Estimates for ideal, clean interfaces

[ML-predicted r2SCAN+rVV10] I41md TaP(103) on R-3m TlBiS2(10-11) (remark: this method failed a lab check: work of separation): work of separation = 0.69 J/m²
[ML-predicted r2SCAN+rVV10] MgB7(010)/RbGeI3(110): work of separation = 1.45 J/m²
[ML-predicted r2SCAN+rVV10] HfTe2(0001)/Tb(0001): work of separation = 1.78 J/m²
[ML-predicted r2SCAN+rVV10] rhombohedral CuAlO2(01-12)/monoclinic Al2O3(100): work of separation = 1.48 J/m²
[ML-predicted r2SCAN+rVV10] Pm-3m YMg(100) on P4/nmm PrOI(001) (remark: this method failed a lab check: work of separation): work of separation = 0.51 J/m²
[ML-predicted r2SCAN+rVV10] TaIr3(100)/BaSb2O6(10-12) (remark: this method failed a lab check: work of separation): work of separation = 2.62 J/m²
[ML-predicted r2SCAN+rVV10] Sb2Te(0001)/PdCoO2(01-15): work of separation = 1.69 J/m²
[ML-predicted r2SCAN+rVV10] TiAl-terminated antiperovskite-structured Ti3AlN(111)/Re(0001) interface (remark: this method has passed no lab check, and failed one on pairs that react): work of separation = 5.21 J/m²
[ML-predicted r2SCAN+rVV10] HfS3(001)/Cs2PtCl6(110): work of separation = 0.17 J/m²
[ML-predicted r2SCAN+rVV10] V3Ge(110)/Bi2MgO6(110) (remark: this method failed a lab check: work of separation): work of separation = 7.19 J/m²
[ML-predicted r2SCAN+rVV10] Ca4P2O(110)/AlN(10-10): work of separation = 1.05 J/m²
[ML-predicted r2SCAN+rVV10] Mg3Nb6O11(01-12)/cubic CdSe(110): work of separation = 1.15 J/m²
[ML-predicted r2SCAN+rVV10] Pm-3m TiIr3(111) on Im-3m Ta(111): work of separation = 5.01 J/m²
[ML-predicted r2SCAN+rVV10] I4/mcm Fe2B(001) on Pm-3m HoMg(100): work of separation = 3.82 J/m²
[ML-predicted r2SCAN+rVV10] Rh2S3(010)/PbS(110): work of separation = 0.81 J/m²
[ML-predicted r2SCAN+rVV10] Fm-3m K2SnCl6(110) on Imma Ca3GeO(121): work of separation = 1.53 J/m²